Learned estimates of DFT results:

## W2C(010)/Tm(0001) junction
ML-r²SCAN+rVV10 results
remark: this method failed a lab check
work of separation: 4.50 J/m²

## P-3m1 BaMg2Sb2(0001) on Fm-3m Ni(100), fit 2
ML-r²SCAN+rVV10 results
remark: this method failed a lab check
work of separation: 2.33 J/m²

## Ti(0001)/SrBiO3(011) junction
ML-r²SCAN+rVV10 results
remark: this method failed a lab check
work of separation: 5.23 J/m²

## Ni(110)/LaCuOSe(102) junction
ML-r²SCAN+rVV10 results
remark: this method failed a lab check
work of separation: 1.97 J/m²

## Ag(100)/HfS2(0001) junction
ML-r²SCAN+rVV10 results
remark: this method failed a lab check
work of separation: 0.78 J/m²

## F-43m GaN(110) on P63/mmc K3Bi(0001)
ML-r²SCAN+rVV10 results
remark: this method failed a lab check
work of separation: 0.68 J/m²

## Pnma NiSi(111) on P63/m Si3N4(10-10)
ML-r²SCAN+rVV10 results
remark: this method failed a lab check
work of separation: 2.71 J/m²

## PtSi(101)/SrMg2P2(0001) [P-3m1] junction
ML-r²SCAN+rVV10 results
remark: this method failed a lab check
work of separation: 1.47 J/m²

## Bi2Sn2O7(110)/PtIn2(110) junction
ML-r²SCAN+rVV10 results
remark: this method failed a lab check
work of separation: 0.89 J/m²

## ZrS(001)/cubic CdS(100) junction
ML-r²SCAN+rVV10 results
remark: this method failed a lab check
work of separation: 0.64 J/m²

## RbTbS2(10-14)/WSe2(0001) junction
ML-r²SCAN+rVV10 results
remark: this method failed a lab check
work of separation: 0.33 J/m²

## CoGe(110)/CrSBr(001) junction
ML-r²SCAN+rVV10 results
remark: this method failed a lab check
work of separation: 0.53 J/m²

## Fm-3m Li3Sb(110) on I41/amd HfSiO4(100), fit 2
ML-r²SCAN+rVV10 results
remark: this method failed a lab check
work of separation: 1.32 J/m²

## MgBe2N2(0001)/CuBr(110) junction
ML-r²SCAN+rVV10 results
remark: this method failed a lab check
work of separation: 0.35 J/m²

## NaLuS2(0001)/Ge(110) junction, fit 2
ML-r²SCAN+rVV10 results
remark: this method failed a lab check
work of separation: 0.32 J/m²

## RuO2(101)/Pd(111) junction
ML-r²SCAN+rVV10 results
remark: this method failed a lab check
work of separation: 2.25 J/m²